Approximate values from a learned model (not first-principles results):

a GaS (0001) (P63/mmc)/Ge (111) (Fd-3m) stack was studied in ML-r2SCAN+rVV10 with HSE06 band edges, where its valence band offset of GaS with respect to Ge equals -1.49 eV.
Within ML-r2SCAN+rVV10 with HSE06 band edges, a CsCl (110) (Pm-3m)/ScAl3N4 (010) (Cm) [wurtzite (11-20)] stack is found to have a valence band offset of CsCl with respect to ScAl3N4 of -1.91 eV.
a Bi2O2Se (103) (I4/mmm)/CsPbBr3 (100) (Pm-3m) stack was studied in ML-r2SCAN+rVV10 with HSE06 band edges, where its valence band offset of Bi2O2Se with respect to CsPbBr3 equals -0.97 eV.
a SrO2 (001) (I4/mmm)/BaSrTi2O6 (110) (I4mm) [perovskite (100)] stack was studied in ML-r2SCAN+rVV10 with HSE06 band edges, where its valence band offset of SrO2 with respect to BaSrTi2O6 equals 0.48 eV.
Pnma CaSnO3(100) on I-43m Li3NbO4(110) was studied in ML-r2SCAN+rVV10 with HSE06 band edges, where its valence band offset of CaSnO3 with respect to Li3NbO4 equals -0.17 eV.
Within ML-r2SCAN+rVV10 with HSE06 band edges, F-43m InAs(110) on R-3m CdCN2(01-12) is found to have a valence band offset of InAs with respect to CdCN2 of 0.98 eV.
a Sr2Ta2O7 (010) (Cmcm)/CrSBr (001) (Pmmn) stack was studied in ML-r2SCAN+rVV10 with HSE06 band edges, where its valence band offset of Sr2Ta2O7 with respect to CrSBr equals -0.26 eV.
F-43m CuI(110) on F-43m CdSe(110), fit 3 was studied in ML-r2SCAN+rVV10 with HSE06 band edges, where its valence band offset of CuI with respect to CdSe equals 0.69 eV.
Within ML-r2SCAN+rVV10 with HSE06 band edges, a CaI2 (0001) (P-3m1)/SrS2 (100) (I4/mcm) stack is found to have a valence band offset of CaI2 with respect to SrS2 of -2.46 eV.
a SnSe2 (0001) (P-3m1)/Sr3Sn2O7 (100) (Cmcm) stack, coincidence cell 2 was studied in ML-r2SCAN+rVV10 with HSE06 band edges, where its valence band offset of SnSe2 with respect to Sr3Sn2O7 equals -0.15 eV.
Within ML-r2SCAN+rVV10 with HSE06 band edges, a NaF (100) (Fm-3m)/MgAl2C2 (0001) (P-3m1) stack is found to have a valence band offset of NaF with respect to MgAl2C2 of -6.41 eV.
a RbCl (110) (Fm-3m)/La2Zr2O7 (110) (Fd-3m) stack was studied in ML-r2SCAN+rVV10 with HSE06 band edges, where its valence band offset of RbCl with respect to La2Zr2O7 equals -0.67 eV.
Within ML-r2SCAN+rVV10 with HSE06 band edges, a KSmS2 (0001) (R-3m)/Si (110) (Fd-3m) stack (remark: 4f levels left out) is found to have a valence band offset of KSmS2 with respect to Si of 0.07 eV.
Within ML-r2SCAN+rVV10 with HSE06 band edges, a Mg2SiO4 (100) (Pnma)/InGa3N4 (010) (Cm) [wurtzite (11-20)] stack is found to have a valence band offset of Mg2SiO4 with respect to InGa3N4 of -2.03 eV.
Within ML-r2SCAN+rVV10 with HSE06 band edges, a RbLaO2 (0001) (R-3m)/NaYS2 (10-14) (R-3m) stack, coincidence cell 4 is found to have a valence band offset of RbLaO2 with respect to NaYS2 of 2.45 eV.
Within ML-r2SCAN+rVV10 with HSE06 band edges, R-3c CaCO3(0001) on P63mc GaN(11-20) is found to have a valence band offset of CaCO3 with respect to GaN of -1.38 eV.
Within ML-r2SCAN+rVV10 with HSE06 band edges, Pnma CaTiO3(001) on I41/amd ZrSiO4(100) is found to have a valence band offset of CaTiO3 with respect to ZrSiO4 of 0.21 eV.
Within ML-r2SCAN+rVV10 with HSE06 band edges, a CaCO3 (10-14) (R-3c)/MgNb2O6 (010) (Pbcn) stack is found to have a valence band offset of CaCO3 with respect to MgNb2O6 of 0.48 eV.
Within ML-r2SCAN+rVV10 with HSE06 band edges, P4/nmm ThOTe(001) on Fm-3m BaSe(100) is found to have a valence band offset of ThOTe with respect to BaSe of -0.29 eV.
a La2O3 (0001) (P-3m1)/BaS (100) (Fm-3m) stack was studied in ML-r2SCAN+rVV10 with HSE06 band edges, where its valence band offset of La2O3 with respect to BaS equals -1.03 eV.
Within ML-r2SCAN+rVV10 with HSE06 band edges, a ZnS (110) (F-43m)/Ba2SnO4 (001) (I4/mmm) stack, coincidence cell 2 is found to have a valence band offset of ZnS with respect to Ba2SnO4 of 0.49 eV.
P-62m CaP(10-10) on R-3m TlBiS2(01-12) was studied in ML-r2SCAN+rVV10 with HSE06 band edges, where its valence band offset of CaP with respect to TlBiS2 equals 0.38 eV.
Within ML-r2SCAN+rVV10 with HSE06 band edges, a BN (100) (F-43m)/MgV2O6 (10-1) (C2/m) stack is found to have a valence band offset of BN with respect to MgV2O6 of 1.90 eV.
a ZrS3 (001) (P21/m)/TiO2 (110) (P42/mnm) stack was studied in ML-r2SCAN+rVV10 with HSE06 band edges, where its valence band offset of ZrS3 with respect to TiO2 equals 1.43 eV.